Ca3Al2ZnAs6 (#60), (001)-oriented surface, from the bulk band edges
functional: ML-HSE
ionization potential: 4.4 eV

RbPdPaS3 (#63), (100)-oriented surface, from the bulk band edges
functional: ML-r2SCAN+rVV10
ionization potential: 3.7 eV

mercury(II) cyanamide (#14), (10-2)-oriented surface, from the bulk band edges
functional: ML-HSE
ionization potential: 6.5 eV

KLaTiO4 (P4/nmm), (102) surface, from the bulk band edges
functional: ML-HSE
ionization potential: 6.0 eV

Ba(BF4)F (#38), (101)-oriented surface, from the bulk band edges
functional: ML-HSE
ionization potential: 10.4 eV

Nd3PS3 (#161), (11-20)-oriented surface, from the bulk band edges
functional: ML-HSE
remark: 4f levels left out
ionization potential: 4.6 eV

Ba3SrV2O9 (#164), (01-11)-oriented surface, from the bulk band edges
functional: ML-r²SCAN
ionization potential: 4.4 eV

BaTi2Se5 (#2), (110)-oriented surface, from the bulk band edges
functional: ML-HSE
ionization potential: 5.4 eV

CrNiPCO7 (Cmcm), (101) surface, from the bulk band edges
functional: ML-r2SCAN+U
ionization potential: 7.5 eV

double perovskite Sr2ScSbO6 (#14), (010)-oriented surface, from the bulk band edges
functional: ML-r²SCAN
ionization potential: 6.8 eV

KNa2SbSe3 (P213), (100) surface, from the bulk band edges
functional: ML-r2SCAN+rVV10
ionization potential: 4.8 eV

Cd2ZnS3 (#44), (010)-oriented surface, from the bulk band edges
functional: ML-r²SCAN
ionization potential: 6.3 eV

MnMoF3 (#2), (001)-oriented surface, from the bulk band edges
functional: ML-HSE
ionization potential: 5.3 eV

C16H16O14U (#2), (122)-oriented surface, from the bulk band edges
functional: ML-HSE
ionization potential: 7.5 eV

aluminum sulfide (#152), (10-10)-oriented surface, from the bulk band edges
functional: ML-HSE
ionization potential: 6.9 eV

Mg2CoH6 (#8), (11-1)-oriented surface, from the bulk band edges
functional: ML-r²SCAN
ionization potential: 4.0 eV

K2ZnS2 (#72), (130)-oriented surface, from the bulk band edges
functional: ML-r²SCAN
ionization potential: 3.8 eV

Ag2Cr2GeO6 (#12), (010)-oriented surface, from the bulk band edges
functional: ML-r²SCAN
ionization potential: 5.2 eV

RaSrO2F2 (#12), (110)-oriented surface, from the bulk band edges
functional: ML-HSE
ionization potential: 5.0 eV

NiAs2O4 (#135), (100)-oriented surface, from the bulk band edges
functional: ML-HSE
ionization potential: 7.7 eV

Zn2TeS (#8), (010)-oriented surface, from the bulk band edges
functional: ML-r2SCAN+rVV10
ionization potential: 5.5 eV

Ag2GeS3 (#19), (001)-oriented surface, from the bulk band edges
functional: ML-HSE
ionization potential: 6.3 eV

Mg2SiSe4 (#227), (110)-oriented surface, from the bulk band edges
functional: ML-r²SCAN
ionization potential: 6.0 eV

C16H14O6 (#32), (100)-oriented surface, from the bulk band edges
functional: ML-HSE
ionization potential: 6.3 eV

KP3 (R3), (0001) surface, from the bulk band edges
functional: ML-r²SCAN
ionization potential: 3.7 eV

Ni5ZnO6 (C2/m), (111) surface, from the bulk band edges
functional: ML-HSE
ionization potential: 5.7 eV

CaZrN2 (#59), (001)-oriented surface, from the bulk band edges
functional: ML-r²SCAN
ionization potential: 3.0 eV

Sr3Sc4O9 (#146), (11-20)-oriented surface, from the bulk band edges
functional: ML-r²SCAN
ionization potential: 4.2 eV

RuP2 (P21/c), (100) surface, from the bulk band edges
functional: ML-r²SCAN
ionization potential: 5.3 eV

Pt3TeO8 (#186), (10-11)-oriented surface, from the bulk band edges
functional: ML-r²SCAN
ionization potential: 6.1 eV

CuScSnO4 (#74), (011)-oriented surface, from the bulk band edges
functional: ML-r²SCAN
ionization potential: 4.3 eV

SrYScO4 (P2/m), (10-1) surface, from the bulk band edges
functional: ML-HSE
ionization potential: 5.5 eV